Rough figures, taken from calculations and perturbed at random.

For N on O's site next to Ti on Hf's site in HfO2 (Pca21) (remark: some electrons of N_O–Ti_Hf(-6) may be the host's own; N_O–Ti_Hf(-6) may not be converged), we find the approximate r²SCAN (-6/-5) CTL above the VBM to be about 5.0 eV.
If approximate r²SCAN is used for the complex formed by Mg at a substitutional site and O at a substitutional site in diamond (carbon), the resulting (-1/0) CTL above the VBM is about 1.39 eV.
Result for an oxygen–scandium divacancy in cubic scandium sesquioxide (#206), approximate HSE06 level, (-3/-2) CTL above the VBM: 4.92 eV.
For the complex formed by N substituting for C and P substituting for C in 4H-carborundum, we find the approximate HSE06 (0/+1) CTL above the VBM to be about 3.0 eV.
Within the approximate r²SCAN approximation, the (0/+1) CTL above the VBM for Li on Ga's site in β-Ga2O3 (C2/m) takes the value about 0.44 eV.
For the complex formed by O substituting for N and a vacancy on the N sublattice in beta-trisilicon tetranitride, we find the approximate HSE06 (0/+2) CTL above the VBM to be about 1.5 eV.
In the case of the complex formed by Si substituting for Sc and a vacancy on the Sc sublattice in cubic scandium sesquioxide (#206) (remark: the host may rearrange around Si_Sc–v_Sc(+3); the host may rearrange around Si_Sc–v_Sc(+2)), the (+2/+3) CTL above the VBM from approximate PBE0 is 0.38 eV.
Result for the complex formed by Sc substituting for Si and a F interstitial defect in 4H-carborundum, approximate r²SCAN level, (0/+1) CTL above the VBM: about 0.2 eV.
[approximate r²SCAN] The (-2/-1) CTL above the VBM for Ga on As's site in zinc-blende GaAs (F-43m) is about 0.23 eV.
The table lists the approximate PBE0 (-2/-1) CTL above the VBM for the complex formed by C substituting for O and Nb substituting for Hf in baddeleyite-type hafnium(IV) oxide as about 6.19 eV.
Estimated (-3/-2) CTL above the VBM for the complex formed by a Si-on-Hf antisite and Ti substituting for Hf in zircon-type hafnium(IV) silicate (approximate HSE06): 5.35 eV.
